Values estimated by a neural network for known or invented materials

| Formula | Space group | Theory | Estimated E_gap [eV] |
|---|---|---|---|
| C2H8N2O3Pt | P212121, orthorhombic | ML-r2SCAN+rVV10 | 2.9 |
| B4SSc3 | R-3m, rhombohedral | ML-r2SCAN meta-GGA | 0.0 |
| LaMg3NbTeO10 | P21/m | ML-r2SCANh | 4.6 |
| Sr8SiBi2Se3 | C2 | ML-r2SCAN+rVV10 | 1.2 |
| CsF6InMg | Pnma, orthorhombic | ML-r2SCAN meta-GGA | 5.9 |
| Ge2NiTi | Cmcm, orthorhombic | ML-r2SCAN+rVV10 | 0.0 |
| Sr8SbAs5 | I4/m | ML-r2SCAN+rVV10 | 0.0 |
| Ba4Hf3O12Sn | Amm2, orthorhombic | ML-r2SCAN meta-GGA | 4.4 |
| O6RhSr2Ta | Fm-3m, cubic | ML-r2SCAN meta-GGA | 1.8 |
| Y3Pt2Zn3 | P-62m | ML-r2SCAN meta-GGA | 0.0 |
| Ga7O18Si6 | P3m1, trigonal | ML-r2SCAN meta-GGA | 2.8 |
| ScRu2Al2 | P4/mbm | ML-r2SCAN meta-GGA | 0.0 |
| Ag3Pd2 | I4/mmm, tetragonal | ML-r2SCAN meta-GGA | 0.0 |
| BaMgP2Sr | Cmc21, orthorhombic | ML-r2SCAN meta-GGA | 1.3 |
| Nb4CoAs | P4/mcc | ML-r2SCAN meta-GGA | 0.0 |
| AlBaNi11Si4 | P-6m2, hexagonal | ML-r2SCAN meta-GGA | 0.0 |